Sr3Ni3Cu (Cmcm) was studied in ML-r²SCAN, where its ε_1 at 633 nm equals -1.7.
Within ML-r²SCAN, La4Mg3Al2 (P2/m) is found to have an ε_1 at 633 nm of -7.4.
AcHf5C6 (C2/m) was studied in ML-r²SCAN, where its ε_1 at 633 nm equals 0.1.
Within ML-r²SCAN, Mn7Zn4Co2Rh5 (P4/mmm) is found to have an ε_1 at 633 nm of 0.5.
Within ML-r²SCAN, Sr2Ca6Cr3Ga4Pt6 (Pmm2) is found to have an ε_1 at 633 nm of -1.4.
Within ML-r²SCAN, Nb5Se4 (I4/m) is found to have an ε_1 at 633 nm of 1.3.
Al4Zn3In2SnSe2 (P-4) was studied in ML-r²SCAN, where its ε_1 at 633 nm equals 1.9.
face-centered cubic holmium was studied in ML-r²SCAN, where its ε_1 at 633 nm equals -2.1.
As4PdPt5 (P4/mmm) was studied in ML-r²SCAN, where its ε_1 at 633 nm equals -4.7.
Zr2IrAl (R-3m) was studied in ML-r²SCAN, where its ε_1 at 633 nm equals 2.5.
CaPtSn (P-62m) was studied in ML-r²SCAN, where its ε_1 at 633 nm equals -1.6.
Within ML-r²SCAN, ScNi4Al3 (R-3m) is found to have an ε_1 at 633 nm of -0.9.